Predictions of a model fitted to DFT for possibly hypothetical materials (not simulated directly):

CaAuAl2 (space group Cmcm), (150) surface by ML-RPBE -> ΔE_C (RPBE) 2.70 eV
MgHfPdCu (space group F-43m), (110) surface by an ML model of the study of adsorption in HSE06 (starting from r2SCAN's structures) -> HSE06 adsorption energy of N -2.01 eV
V3Mo2O12 (space group Pbcn), (111)-oriented surface by ML-RPBE -> energy of adsorption of OH (GGA-RPBE) -0.20 eV
Y2Ta3Si4 (space group Pnma), (012)-oriented surface by ML-DFT-r2SCAN -> r2SCAN-calculated hydrogen adsorption energy ΔE_H -1.19 eV
Sr3Sc4Bi2 (space group C2/m), (101) surface by an ML model of the study of adsorption in HSE06 (starting from r2SCAN's structures) -> ΔE_ads(OH) at the HSE06 level -2.69 eV
CaBi6O4(AsO4)4 (space group P-1), (001)-oriented surface by ML-DFT-r2SCAN -> r2SCAN-calculated hydrogen adsorption energy ΔE_H 0.55 eV
ScTaRu (space group I4/mmm), (103)-oriented surface by ML-DFT-r2SCAN -> energy of adsorption of CH3 (r²SCAN meta-GGA) -0.44 eV
Ga3Mg (space group P4/nmm), (001) surface by an ML model of the study of adsorption in HSE06+D4 (starting from r2SCAN's structures) -> HSE06-D4 adsorption energy of CO -0.42 eV
BeSi5As2 (space group P-4m2), (001) surface by ML-DFT-r2SCAN -> r2SCAN-calculated nitrogen adsorption energy ΔE_N -0.40 eV
La2PS (space group R-3m), (0001)-oriented surface by ML-RPBE -> ΔE_N (RPBE) -0.71 eV
LiCuMnGeS4 (space group Pc), (010)-oriented surface by an ML model of the study of adsorption in HSE06 (starting from r2SCAN's structures) -> ΔE_ads(CO) at the HSE06 level -0.47 eV
Sc4BSe3 (space group R-3m), (0001)-oriented surface by ML-DFT-r2SCAN -> r2SCAN-calculated hydrogen adsorption energy ΔE_H -1.04 eV
Li5IrSn (space group R3m), (0001)-oriented surface by an ML model of the study of adsorption in HSE06+D4 (starting from r2SCAN's structures) -> energy of adsorption of hydrogen from D4-corrected HSE06 -0.70 eV
Hf4BC2 (space group R-3m), (10-17) surface by an ML model of the study of adsorption in HSE06+D4 (starting from r2SCAN's structures) -> HSE06-D4 adsorption energy of CO -3.49 eV
Cu2Si6N4O7 (space group C2), (112)-oriented surface by an ML model of the study of adsorption in HSE06+D4 (starting from r2SCAN's structures) -> energy of adsorption of oxygen from D4-corrected HSE06 0.80 eV
Zr2SiC (space group P6_3/mmc), (10-10)-oriented surface by ML-BEEF-vdW, on RPBE's structures -> adsorption energy ΔE_H calculated with the BEEF-vdW functional -0.40 eV
Si (space group Pnnm), (011) surface by ML-RPBE -> energy of adsorption of CH3 (GGA-RPBE) 0.09 eV
ordered Mg0.5Zn0.5Te (space group I-42d), (102)-oriented surface by ML-RPBE -> ΔE_C (RPBE) 4.69 eV
ZrNbP (space group Pnma), (101)-oriented surface by ML-RPBE -> energy of adsorption of CO (GGA-RPBE) -2.40 eV
HfInGa6N6 (space group P-62m), (11-20) surface by an ML model of the study of adsorption in HSE06 (starting from r2SCAN's structures) -> ΔE_ads(CO) at the HSE06 level -0.94 eV
BiV10Rh7 (space group C2/m), (201)-oriented surface by ML-RPBE -> ΔE_Cl (RPBE) -1.90 eV
PrZn4Cu (space group P-6m2), (11-21)-oriented surface by an ML model of the study of adsorption in HSE06 (starting from r2SCAN's structures) -> HSE06 adsorption energy of H -0.55 eV
SrCo4Si2 (space group P4/nmm), (001)-oriented surface by ML-RPBE -> ΔE_H (RPBE) -0.28 eV
TaW (space group Cmme), (001)-oriented surface by ML-DFT-r2SCAN -> r2SCAN-calculated fluorine adsorption energy ΔE_F -1.95 eV
Pd5Ag2Bi (space group I4/mmm), (001) surface by ML-RPBE -> ΔE_S (RPBE) -1.12 eV
NbSi (space group Cmcm), (010)-oriented surface by ML-BEEF-vdW, on RPBE's structures -> adsorption energy ΔE_H calculated with the BEEF-vdW functional -0.03 eV
Ti3Ir3Al2 (space group R3m), (0001)-oriented surface by ML-RPBE -> ΔE_H (RPBE) -0.35 eV
Li37As2 (space group C2/m), (100) surface by ML-RPBE -> ΔE_S (RPBE) -2.94 eV
KCoGa4 (space group Pmma), (610)-oriented surface by ML-DFT-r2SCAN -> r2SCAN-calculated oxygen adsorption energy ΔE_O -0.88 eV
TiS5 (space group Cmcm), (011)-oriented surface by ML-RPBE -> ΔE_H (RPBE) 0.40 eV
SrAl2Si2 (space group P-3m1), (10-11)-oriented surface by ML-RPBE -> ΔE_H (RPBE) 0.14 eV
FeHgSn2 (space group P-3m1), (11-21) surface by ML-BEEF-vdW, on RPBE's structures -> adsorption energy ΔE_O calculated with the BEEF-vdW functional 0.30 eV